Formula  Theory  Remark  Tensile modulus [GPa]
non-crystalline germanium-antimony-tellurium-selenium (10 at.% Ge, 33 at.% Sb, 21 at.% Te and 36 at.% Se)  ML-r2SCAN+rVV10  a learned potential made the glass  20.0